{"formula": "trigonal RbYMgBr6", "sg": "P-31c", "xc": "ML-r2SCAN+rVV10", "E_form [eV atom⁻¹]": -1.98}
{"formula": "(110)-oriented tetragonal YMn4Mg4Al4 surface", "sg": "I4/mmm", "xc": "ML-r2SCAN meta-GGA", "specific surface energy [J/m2]": 1.30}
{"formula": "hexagonal TaPbSeS", "sg": "P6_3/mmc", "xc": "ML-r2SCAN, from the Fermi surface", "average Drude plasma frequency [eV]": 4.20}
{"formula": "(101)-oriented tetragonal Zr3Mn2 surface", "sg": "I4/mmm", "xc": "ML-r2SCAN+rVV10", "workfunction [eV]": 3.59}
{"formula": "tetragonal BeCdSi2P4", "sg": "I-4", "case": "temp. 300 K", "xc": "ML-r2SCAN meta-GGA", "lattice thermal conductivity κ_pure of isotopically pure material [W/m·K]": 21.0}
{"formula": "Li2Si3GeTe6S3", "sg": "Cmc21", "xc": "ML-HSE06 hybrid DFT", "predicted VBM–CBM gap [eV]": 1.71}
{"formula": "rhombohedral Y2CoNi3", "sg": "R-3m", "xc": "ML-r2SCAN meta-GGA", "shear modulus μ [GPa]": 42.9}
{"formula": "MgBe2N2(0001)/Ba2BiSbO6(10-11) heterojunction", "xc": "ML-r2SCAN+rVV10 with HSE06 band edges", "valence band offset Ev(MgBe2N2) − Ev(Ba2BiSbO6) [eV]": 0.16}
{"formula": "(010)-oriented orthorhombic CuPdB surface", "sg": "Cmcm", "xc": "ML-r2SCAN meta-GGA", "workfunction [eV]": 4.68}
{"formula": "(20-3)-oriented monoclinic KCaBO3 surface", "sg": "C2/m", "case": "from the bulk band edges", "xc": "ML-HSE06 hybrid DFT", "valence band maximum below the vacuum level [eV]": 5.33}
{"formula": "(110)-oriented tetragonal Zn5Sb2Te4 surface", "sg": "P4_2/mnm", "xc": "ML-r2SCAN+rVV10", "valence band maximum below the vacuum level [eV]": 5.04}
{"formula": "LiNbO2(0001)/RbAu(110) heterojunction", "xc": "ML-r2SCAN+rVV10 with HSE06 band edges", "valence band offset Ev(LiNbO2) − Ev(RbAu) [eV]": 0.09}
{"formula": "hexagonal Y2O3", "sg": "P6_1", "case": "N-for-O substitution", "xc": "ML-r2SCAN with HSE06 band edges", "remark": "further charges may be stable", "(+1/0) donor level above the valence band [eV]": 1.90}
{"formula": "tetragonal AgCdAlTe3", "sg": "I-42d", "xc": "ML-HSE06 hybrid DFT", "predicted VBM–CBM gap [eV]": 1.77}
{"formula": "amorphous Zn65Si35 oxide", "xc": "ML-r2SCAN+rVV10", "remark": "a learned potential made the glass", "volumetric mass density [g cm⁻³]": 4.17}
{"formula": "ZrRuSi on Ga2AsP(110)", "xc": "ML-r2SCAN meta-GGA", "γ_int [J/m2]": 0.80}
{"formula": "amorphous Sc0.21S0.79", "xc": "ML-HSE06 hybrid DFT", "remark": "a learned potential made the glass", "predicted band gap excluding tail states [eV]": 2.68}
{"formula": "BeSnAs2", "sg": "I-42d", "case": "As vacancy", "xc": "ML-DD-RSH-CAM", "remark": "further charges may be stable", "(0/-1) acceptor level above the valence band [eV]": 0.79}
{"formula": "wakefieldite (YVO4)", "case": "Si-for-vanadium substitution", "xc": "ML-r2SCAN with HSE06 band edges", "remark": "further charges may be stable", "(0/-1) acceptor level above the valence band [eV]": 1.46}
{"formula": "CdO(100) on a Cu2CdSnS4(001) substrate", "xc": "ML-r2SCAN+rVV10", "remark": "this method failed a lab check", "ideal work of separation [J/m2]": 0.74}
{"formula": "amorphous La71Sr22Zr7 oxide", "xc": "ML-r2SCAN meta-GGA", "remark": "a learned potential made the glass", "εs": 23.4}
{"formula": "triclinic MgBeSe2", "sg": "P1", "xc": "ML-HSE06 hybrid DFT", "ε_inf": 4.91}
{"formula": "hexagonal Sr3AlP3", "sg": "P6_3/m", "case": "P-site vacancy", "xc": "ML-DD-RSH-CAM", "remark": "further charges may be stable", "(+1/0) donor level above the valence band [eV]": 1.77}
{"formula": "Al0.125Ga0.875Sb/CdSe0.8125Te0.1875 interface, strained to AlAs0.125Sb0.875 (001)", "xc": "ML-HSE06+SOC", "remark": "this method failed a lab check", "conduction band offset Ec(CdSe0.8125Te0.1875) − Ec(Al0.125Ga0.875Sb) [eV]": -0.69}
{"formula": "CaMg2Bi2(0001) contacted by Co2Si(101)", "xc": "ML-r2SCAN+rVV10 with HSE06 band edges", "remark": "this method failed a lab check", "n-type barrier height [eV]": 0.45}
{"formula": "monoclinic Rh3Pt4As4P10", "sg": "P2_1/c", "xc": "ML-r2SCAN meta-GGA", "E_form [eV atom⁻¹]": -0.65}
{"formula": "Pt2Ge(11-21) on a LaCuOS(102) substrate", "xc": "ML-r2SCAN+rVV10", "remark": "this method failed a lab check", "ideal work of separation [J/m2]": 1.43}
{"formula": "tetragonal LiNi2In2GaSi2", "sg": "P-4m2", "xc": "ML-r2SCAN meta-GGA", "E_form [eV atom⁻¹]": -0.18}
{"formula": "cubic Sc5Rh4", "sg": "F4_132", "xc": "ML-r2SCAN meta-GGA", "predicted VBM–CBM gap [eV]": 0.00}
{"formula": "triclinic Ce2TeO7", "sg": "P-1", "xc": "ML-r2SCAN meta-GGA", "ε(0)": 20.7}
{"formula": "Nb3Sn on Si(001), with segregated Ir", "xc": "ML-r2SCAN with HSE06 band edges", "remark": "this method failed a lab check", "n-type barrier height [eV]": 0.45}
{"formula": "monolayer BiOCl on VSe2", "xc": "ML-r2SCAN+rVV10 with HSE06 band edges", "remark": "this method failed a lab check", "n-type barrier height [eV]": 0.55}